# Estimates from a network trained on simulations (not first-principles results)

We ran ML-r2SCAN+rVV10 on Li₂Ba₂O₃ in #166 and found that its bulk elastic modulus is 75 GPa.
We ran ML-r2SCAN+rVV10 on La6Y3Mg3Bi2O5 in I-42m and found that its E_form is -1.96 eV atom⁻¹.